Surrogate-model predictions

ML-estimated HSE06 run on monoclinic HfO2, complex of Ba occupying one Hf site and Ni at an interstitial site at nearest-neighbour separation finished: binding energy (positive if they attract) (Ba_Hf(0) + Ni_i(+2) → Ba_Hf–Ni_i(+2)) = 0.75 eV
ML-estimated HSE06 run on sinoite (Si2N2O), Li_Si-V_O pair finished: association energy for Li_Si(-3) + v_O(0) → Li_Si–v_O(-3) = 1 eV
estimated HSE06 run on monoclinic Ga2O3, vacant Ga site next to an O_i interstitial finished: binding energy (positive if they attract) (v_Ga(+1) + O_i(0) → v_Ga–O_i(+1)) = 2.24 eV
ML-predicted HSE06 run on alpha-Al2O3, substitutional yttrium on the aluminum sublattice beside substitutional nickel on the aluminum sublattice finished: stabilization energy of the pair in Ni_Al(-1) + Y_Al(0) → Ni_Al–Y_Al(-1) = 0.16 eV
estimated r2SCAN run on Ge in Fd-3m, 0 state of vacancy-assisted Se on Ge sites (with V_Ge), diamond-cubic finished: migration barrier = 1.44 eV
ML-estimated HSE06 run on monoclinic ZrO2, C_Zr-H_i complex finished: binding energy of the -3 complex = 1.88 eV
ML-estimated HSE06 run on MgO in Fm-3m, Hf_Mg-Nb_Mg complex (remark: shallow levels aren't counted) finished: E(0/-1) − E_VBM = 6.38 eV
ML-estimated HSE06 run on zinc-blende SiGe in F-43m, interstitial O next to interstitial Si, an ordered alloy (remark: shallow levels aren't counted) finished: ε(+2/0) above the valence band maximum = 0.54 eV
estimated HSE06 run on zircon, ZrSiO4, complex of Al on the Si site and a Ba_Si substitution (remark: shallow levels aren't counted) finished: CBM-referenced depth of ε(+2/+1) = 6.1 eV
ML-predicted HSE06 run on wurtzite GaN, 1NN complex of a single Li atom replacing Ga with the Se-on-N substitution (remark: shallow levels aren't counted) finished: transition level below conduction band (+1/0) = 2.71 eV
ML-predicted HSE06 run on wurtzite AlN, As occupying one N site with Sc on the Al sublattice as its nearest neighbour finished: complex binding energy for total charge +4 = 0.66 eV
ML-estimated HSE06 run on silicon, single Cu interstitial as a nearest neighbour of the Be-on-Si substitution finished: neutral-state association energy = 2.17 eV
ML-HSE06 run on 4H-SiC, Sc on Si's site next to interstitial O (remark: shallow levels aren't counted) finished: thermodynamic +1/0 level above the valence band = 0.54 eV
ML-HSE06 run on rutile SnO2, one Mg atom in place of a host Sn atom directly beside Mn on the Sn sublattice (remark: shallow levels aren't counted) finished: +2/+1 level, VBM-referenced = 0.04 eV
ML-predicted HSE06 run on hexagonal La2O3, Hf on La's site next to Ti on La's site finished: neutral complex dissociation energy = 0.79 eV
surrogate r2SCAN run on AlAs in F-43m, As-site N with an adjacent As vacancy in the +1 charge state, zinc-blende finished: activation energy for migration = 3.02 eV
ML-HSE06 run on α-quartz SiO2, nearest-neighbor pair of a lithium interstitial and a carbon atom occupying a silicon site (remark: shallow levels aren't counted) finished: +1/0 thermodynamic level (from VBM) = 5.77 eV
ML-estimated HSE06 run on hafnon (HfSiO4), interstitial N beside a Co_i interstitial finished: binding energy (attraction positive) for Co_i(-1) + N_i(-2) → Co_i–N_i(-3) = 0.07 eV
estimated HSE06 run on 2H-MoS2, In on Mo's site next to interstitial Mo finished: binding energy (positive if they attract) (Fermi level at mid-gap) = 2.03 eV
ML-predicted HSE06 run on β-Si3N4, C_Si substitution paired with niobium at a silicon site finished: binding energy of the neutral pair = 0.99 eV
ML-predicted HSE06 run on CuAu-I ordered InGaAs2 in P-4m2, Sb replacing an In atom next to interstitial In, an ordered alloy finished: complex binding energy with E_F at the conduction band's bottom = 0.02 eV
estimated HSE06 run on bixbyite In2O3 in Ia-3, sulfur substituting for oxygen beside a Ba_In substitution finished: binding energy (positive if they attract) (Ba_In(-1) + S_O(+6) → Ba_In–S_O(+5)) = 3.38 eV
surrogate r2SCAN run on diamond, Se(C) diffusing via V(C), q = +1 finished: migration barrier = 8.83 eV
ML-predicted HSE06 run on C-type Sc2O3, nearest-neighbour pair of one C atom in an interstitial position and the Ga_Sc substitutional defect (remark: shallow levels aren't counted) finished: transition level above valence band (+1/0) = 3.18 eV